These calculated values have been blurred a little, so none is exact

h-BN [P63/mmc], interstitial H beside a missing B atom by approximate HSE06 (remark: v_B can rearrange into a lower defect) → pair binding energy at total charge 0 3.16 eV
α-quartz SiO2, Ga on Si's site next to interstitial Na by approximate HSE06 (remark: the host may rearrange around Ga_Si–Na_i(-2); Ga_Si–Na_i(-2) may not be converged; some electrons of Ga_Si–Na_i(-2) may be the host's own; the host may rearrange around Na_i(-1)) → stabilization energy of the pair in Ga_Si(-1) + Na_i(-1) → Ga_Si–Na_i(-2) 0.46 eV